Predictions of a model fitted to DFT for known or invented materials (not first-principles results)

ML-HSE06 predicts that a (101) slab of Cd₅P₃F in I4/mcm (from the bulk band edges) has an IP of 4.88 eV.
ML-r2SCAN+rVV10 predicts that single-layer ZrS₃ on a TaN (100) electrode has a work of adhesion W_adh for rigid separation of 3.92 J/m2.
ML-DD-RSH-CAM predicts that a substitutional Zn impurity at the Ga site in Al₁₅In₂Ga₃P₂₀ in P6̄2m (remark: further charges may be stable) has a (-1/0) level relative to the valence band maximum of 0.18 eV.
ML-r2SCAN+rVV10 gives single-layer WSSe (S side down) on a HfSiS electrode a work of adhesion W_adh for rigid separation of 0.29 J/m2.
ML-r2SCAN predicts that SrV on amorphous ZrO2 (remark: a learned potential made the glass) has a work of adhesion Wad for rigid separation of 3.09 J/m2.
ML-r2SCAN+rVV10 gives a (100) slab of CH₃F₅OZn in Pbcm (from the bulk band edges) an IP of 8.50 eV.
ML-PBEsol predicts that a (010) slab of SrIn in Cmcm has a WF of 2.56 eV.
ML-r2SCAN+rVV10 predicts that amorphous Si66Al28Zn6 oxide (remark: a learned potential made the glass) has a Young's modulus (Y) of 75 GPa.
ML-r2SCAN gives amorphous Ni₄₆N₂₅Al₁₇Hf₁₂ (remark: a learned potential made the glass; the modulus is about 15% above a fully relaxed glass's) a Young's modulus (Y) of 142 GPa.
ML-r2SCAN+rVV10 with HSE06 band edges gives a K-on-O antisite defect in KNa₂VO₄ in I4̄2m (remark: further charges may be stable) a (-1/0) level relative to the valence band maximum of 4.94 eV.
ML-r2SCAN predicts that Rb₂Pt₃TaO₁₂ in C2 has a formation enthalpy of -1.26 eV atom⁻¹.
ML-r2SCAN with HSE06 band edges predicts that a substitutional Zn impurity at the Si site in Ge₃SiO₈ in P3₂21 (remark: further charges may be stable) has a (-1/0) level relative to the valence band maximum of 2.40 eV.
ML-r2SCAN+rVV10 predicts that C₁₃H₁₀N₂O in P2₁ has a shear elastic modulus of 5.4 GPa.
ML-r2SCAN predicts that MgPd₈S₂ in C2/m has a ħω_p of 3.15 eV.
ML-HSE06+SOC predicts that In₀.₂₅Ga₀.₇₅As₀.₂₅Sb₀.₇₅/InAs on a (001) InP substrate (remark: this method failed a lab check) has a conduction-band offset (InAs minus In₀.₂₅Ga₀.₇₅As₀.₂₅Sb₀.₇₅) of -0.70 eV.
ML-r2SCAN gives a (201̄) slab of AuTaO₄ in C2/m (from the bulk band edges) an IP of 7.48 eV.